Estimated by a model fitted to DFT

Formula; Theory; Remark; Result
Fm-3m Au(100) on Pnma FeB(210); estimated r²SCAN+rVV10; -; ideal work of separation (W_sep) 2.6 J/m²
TaSi2(0001) deposited on TiB2(10-11); estimated r²SCAN+rVV10; -; ideal work of separation (W_sep) 4.1 J/m²
Fd-3m ZrW2(110) on P4/mmm FePt(100); estimated r²SCAN+rVV10; -; ideal work of separation (W_sep) 6 J/m²
Nb3S4(10-10) deposited on SrTiO3(110); estimated r²SCAN+rVV10; this method failed a lab check: work of separation; ideal work of separation (W_sep) 1.4 J/m²
B(01-12) deposited on SrSe(100); estimated r²SCAN+rVV10; -; ideal work of separation (W_sep) 0.9 J/m²
PdCu3(111) deposited on Cr(110); estimated r²SCAN+rVV10; -; ideal work of separation (W_sep) 3.9 J/m²
TaB2(0001) deposited on hexagonal MoTe2(0001); estimated r²SCAN+rVV10; this method failed a lab check: work of separation; ideal work of separation (W_sep) 1.7 J/m²
β-Co(100) deposited on cubic GeTe(111); estimated r²SCAN+rVV10; this method failed a lab check: work of separation; ideal work of separation (W_sep) 2.2 J/m²
Im-3m K(110) on I4/mmm Ba2HfS4(110); estimated r²SCAN+rVV10; this method failed a lab check: work of separation; ideal work of separation (W_sep) 0.6 J/m²
R-3m RbNdO2(0001) on P-3m1 MgO2H2(0001); estimated r²SCAN+rVV10; -; ideal work of separation (W_sep) 0.2 J/m²
P-3m1 CaZn2P2(0001) on Pnnm RuP2(010); estimated r²SCAN+rVV10; -; ideal work of separation (W_sep) 1 J/m²
P63/mmc SrAgP(10-12) on Fm-3m BaF2(111); estimated r²SCAN+rVV10; -; ideal work of separation (W_sep) 0.7 J/m²
Y2BiO2(101) deposited on PbI2(0001) [4H polytype]; estimated r²SCAN+rVV10; this method failed a lab check: work of separation; ideal work of separation (W_sep) 0.6 J/m²
SrHfO3(010) deposited on ZnGeAs2(100); estimated r²SCAN+rVV10; -; ideal work of separation (W_sep) 1.2 J/m²
RuAl(111) deposited on CoPt(101); estimated r²SCAN+rVV10; -; ideal work of separation (W_sep) 3.8 J/m²
MnIr(110) deposited on Cu3Au(111); estimated r²SCAN+rVV10; -; ideal work of separation (W_sep) 3.5 J/m²
cubic TaN(100) deposited on Ca4Al6O13(100); estimated r²SCAN+rVV10; this method failed a lab check: work of separation; ideal work of separation (W_sep) 2 J/m²
Im-3m Li(110) on Pm-3m Pd3Sn(111); estimated r²SCAN+rVV10; -; ideal work of separation (W_sep) 2.2 J/m²
TiGe2(010) deposited on cubic C(111); estimated r²SCAN+rVV10; this method failed a lab check: work of separation; ideal work of separation (W_sep) 4.5 J/m²
rhombohedral LaAlO3(10-14) deposited on CuBSe2(101); estimated r²SCAN+rVV10; -; ideal work of separation (W_sep) 1.1 J/m²
InSe(0001) [P-6m2] deposited on t-ZrO2(001); estimated r²SCAN+rVV10; -; ideal work of separation (W_sep) 0.3 J/m²
Ni(001) on C-ended W2C(110) (ζ-Fe2N structure); estimated r²SCAN+rVV10; this method has passed no lab check, and failed one on pairs that react; separation work 3.8 J/m²
P4/nmm PaAs2(001) on Fm-3m YSe(100); estimated r²SCAN+rVV10; -; ideal work of separation (W_sep) 1.6 J/m²
Cmcm ZrSi(111) on Cmcm VB(111); estimated r²SCAN+rVV10; -; ideal work of separation (W_sep) 3.7 J/m²
P63/mmc Cd(10-11) on Fm-3m BaS(100); estimated r²SCAN+rVV10; this method failed a lab check: work of separation; ideal work of separation (W_sep) 0.6 J/m²
CuInSe2(103) deposited on AgAlSe2(103); estimated r²SCAN+rVV10; -; ideal work of separation (W_sep) 1.2 J/m²
BaSnO3(100) deposited on AgIn5Se8(001); estimated r²SCAN+rVV10; -; ideal work of separation (W_sep) 0.7 J/m²
ZrRh3(110) deposited on V3B2(100); estimated r²SCAN+rVV10; -; ideal work of separation (W_sep) 5.8 J/m²
P63mc InN(11-20) on Ibam SiSe2(110); estimated r²SCAN+rVV10; -; ideal work of separation (W_sep) 0.3 J/m²
SrPd5(11-21) deposited on RhF3(01-12); estimated r²SCAN+rVV10; this method failed a lab check: work of separation; ideal work of separation (W_sep) 2.1 J/m²
Ir2Si(100) deposited on HoS(100); estimated r²SCAN+rVV10; -; ideal work of separation (W_sep) 2.9 J/m²
Pt2Te3(0001) deposited on MoP(0001); estimated r²SCAN+rVV10; -; ideal work of separation (W_sep) 2.4 J/m²